Throughout this document, values are a machine-learned model's estimates of what the named functional would produce, not calculations or measurements. Some random noise has been added.

Turning to substitutional phosphorus on the Si site at the plane of contact between TiSi and SiGe(001) (remark: an idealized interface), the ML-r2SCAN minimum segregation energy (interface minus semiconductor interior, at the most favourable site) amounts to about -1.5 eV.
Density functional theory with ML-r2SCAN puts the interface segregation energy for one aluminum atom in place of a host Si atom at the interface between La and Si(111) (remark: an idealized interface) at -0.88 eV.
In the case of substitutional aluminum on the Si site in the interfacial region of Nb3Ge/SiGe(110) (remark: an idealized interface), the best-site segregation energy (interface minus semiconductor interior) from ML-r2SCAN is -1.01 eV.
For a substitutional germanium atom at the junction of Bi and Si(001) (remark: an idealized interface), ML-r2SCAN gives the interfacial dopant segregation energy as about -0.21 eV.
Our ML-r2SCAN estimate of the segregation energy (negative when the best interface site is more stable than a site inside the semiconductor) for a single vanadium interstitial at an interface site in the Pt2Si (ThH2 type)/Si(110) stack (remark: an idealized interface) is -1.5 eV.
Using ML-r2SCAN, we find that the interfacial segregation energy (energy at the preferred interface site, taking the semiconductor interior as zero) for the Sb_Si substitutional defect at the plane of contact between Re (hcp) and SiGe(110) (remark: an idealized interface) is -1.02 eV.
For sulfur substituting for Si at the interface of Yb on Si(110) (remark: an idealized interface), the segregation energy (energy change on moving the dopant from inside the semiconductor to its most stable interface site) expected from ML-r2SCAN is -2.67 eV.
Property: interfacial segregation energy; system: the amorphous Ga0.9Al0.1O1.5/Si(001) heterointerface hosting substitutional antimony on the Si site (remark: an idealized interface; a learned potential made the glass); ML-r2SCAN value: about -0.5 eV.
For the segregation energy (best interface site versus semiconductor bulk, negative values favour pile-up) for one hydrogen atom in an interstitial position at the buried interface of Pt2Ge-covered Si(111) (remark: an idealized interface), the ML-r2SCAN value is -0.7 eV.
At the ML-r2SCAN level, the interfacial segregation energy (energy at the preferred interface site, taking the semiconductor interior as zero) for one platinum atom in an interstitial position where Cr (bcc) meets Ge(111) (remark: an idealized interface) is -1.55 eV.
Within the ML-r2SCAN approximation, the interface segregation energy (referenced to the dopant inside the semiconductor, negative if the best interface site attracts it) for one zinc atom in place of a host Si atom where ZrGe meets SiGe(001) (remark: an idealized interface) takes the value -1.4 eV.
For interstitial lithium at the plane of contact between Os and Si(111) (remark: an idealized interface), the interfacial dopant segregation energy at the ML-r2SCAN level of theory is 0.06 eV.
The dopant segregation energy for an interface between Pt2Ge and Si(111) containing nitrogen on the Si sublattice (remark: an idealized interface), according to ML-r2SCAN, is -1.1 eV.
For reference, the ML-r2SCAN segregation energy (minimum dopant energy over interface sites minus its energy within the semiconductor) for the amorphous Dy2O3/SiGe(001) interface with the Cr_i defect (remark: an idealized interface; a learned potential made the glass) is -2.21 eV.
Evaluating the segregation energy (final minus initial energy as the dopant leaves the semiconductor interior for the best interface site) for an extra titanium atom between lattice sites at the interface that Ge(110) forms with TiSi2 (C54) (remark: an idealized interface) with ML-r2SCAN gives -3.0 eV.
ML-r2SCAN | antimony on a host lattice site located at the Ge(001)/NiGe boundary (remark: an idealized interface) | bulk-to-interface transfer energy (dopant energy at the best interface site minus that in the semiconductor) | about -1.49 eV
